ML-DFT-r2SCAN predicts that tetragonal AlCu4Ge3Sr2 in P-4m2 has a plasma frequency of 5.3 eV. ML-r2SCAN, from the Fermi surface predicts that HfNb3C4 in R-3m has an average plasma frequency ωp of 5.6 eV. ML-r2SCAN, from the Fermi surface gives monoclinic SiSnSr in C2/m an average plasma frequency ωp of 1.8 eV. ML-DFT-r2SCAN gives Ba2La7Mg2Au2 in Cmmm a plasma frequency of 2.1 eV.